Estimates for ideal, clean interfaces

Calculations on an Al (110) [Fm3̄m]/TaAs (103) [I4₁md] stack with estimated r2SCAN+rVV10 yield a separation work of 1.63 J m-2.
Calculations on I41/amd Sn(100) on Fm-3m Fe3Al(110) with estimated r2SCAN+rVV10 yield a separation work of 2.35 J m-2.
With estimated r2SCAN+rVV10, we obtain for a MnGa (001) [P4/mmm]/GaN (101̄0) [P6₃mc] stack (remark: this method failed a lab check: work of separation) a separation work of 2.55 J m-2.
With estimated r2SCAN+rVV10, we obtain for a Cu₂ZnSiTe₄ (110) [I4̄2m]/AlInAs₂ (100) [P4̄m2] [zincblende (110)] stack a separation work of 0.82 J m-2.
Calculations on Na (110)/GaPO₄ (011̄2) with estimated r2SCAN+rVV10 (remark: this method failed a lab check: a work of adhesion's change between two substrates) yield an ideal work of separation (W_sep) of 1.6 J m-2.
Calculations on Fm-3m NdTe(100) on P4/mmm MnPt(001) with estimated r2SCAN+rVV10 yield a separation work of 2.03 J m-2.
With estimated r2SCAN+rVV10, we obtain for P4/mbm Hf3Si2(110) on P21/m NbSe3(001) a separation work of 4.06 J m-2.
With estimated r2SCAN+rVV10, we obtain for a TiAl₃ (112) [I4/mmm]/TiRe (110) [Pm3̄m] stack a separation work of 4.78 J m-2.
Calculations on Fd-3m MgCu2(111) on R-3m RbSmSe2(0001) with estimated r2SCAN+rVV10 (remark: this method failed a lab check: work of separation) yield a separation work of 0.44 J m-2.
With estimated r2SCAN+rVV10, we obtain for Fm-3m VH2(110) on Pmmn Cu3Al(001) a separation work of 2.77 J m-2.
With estimated r2SCAN+rVV10, we obtain for Pm-3m RuAl(110) on P4/mmm MnIr(110) a separation work of 4.65 J m-2.
Calculations on a Ti₂AlN (0001) [P6₃/mmc]/OsP₂ (010) [Pnnm] stack with estimated r2SCAN+rVV10 (remark: this method failed a lab check: work of separation) yield a separation work of 5.64 J m-2.
With estimated r2SCAN+rVV10, we obtain for a Rh (110) [Fm3̄m]/BaAg₅ (101̄0) [P6/mmm] stack a separation work of 2.74 J m-2.
Calculations on a TaSi₂ (0001) [P6₄22]/RuGa₂ (001) [Fddd] stack with estimated r2SCAN+rVV10 (remark: this method failed a lab check: work of separation) yield a separation work of 4.44 J m-2.
With estimated r2SCAN+rVV10, we obtain for a Ni₃Sn₄ (001) [C2/m]/SrMg (110) [Pm3̄m] stack a separation work of 1.8 J m-2.
With estimated r2SCAN+rVV10, we obtain for a Co₂MnSi (111) [Fm3̄m]/AuZn (111) [Pm3̄m] stack a separation work of 3.2 J m-2.
Calculations on a Ba₂PbO₄ (001) [I4/mmm]/Cu₂CdGeTe₄ (001) [I4̄2m] stack with estimated r2SCAN+rVV10 yield a separation work of 0.76 J m-2.
With estimated r2SCAN+rVV10, we obtain for Au(001) on CoSi2(111) (fluorite structure) (remark: this method has passed no lab check, and failed one on pairs that react) an ideal work of separation (W_sep) of 2.69 J m-2.
With estimated r2SCAN+rVV10, we obtain for Fm-3m Co(111) on Pnma IrGe(101) a separation work of 3.66 J m-2.
With estimated r2SCAN+rVV10, we obtain for an Ag₂F (011̄1) [P3̄m1]/BeSe (110) [F4̄3m] stack (remark: this method failed a lab check: work of separation) a separation work of 0.97 J m-2.
Calculations on Pmmn Cu3Ge(001) on Fm-3m MgO(100) with estimated r2SCAN+rVV10 (remark: this method failed a lab check: work of separation) yield a separation work of 0.72 J m-2.
With estimated r2SCAN+rVV10, we obtain for a Zr₃Te (101) [I4̄]/Mg₂NF (101) [I4₁/amd] stack (remark: this method failed a lab check: work of separation) a separation work of 1.39 J m-2.
With estimated r2SCAN+rVV10, we obtain for Pd (001)/Sn-terminated CaSnO₃ (010) (remark: this method failed a lab check: a work of adhesion's change between two substrates) an ideal work of separation (W_sep) of 1.96 J m-2.
Calculations on a LaNi₂ (110) [Fd3̄m]/KPrO₂ (101̄4) [R3̄m] stack with estimated r2SCAN+rVV10 (remark: this method failed a lab check: work of separation) yield a separation work of 0.88 J m-2.